At the ML-DFT (r2SCAN) level, Ta<sub>4</sub>Co<sub>2</sub>C (Fd-3m) shows a density of 14.6 g/cc. At the ML-DFT (r2SCAN) level, Dy<sub>5</sub>Y<sub>5</sub>CuIr (C2/m) shows a density of 7.27 g/cc.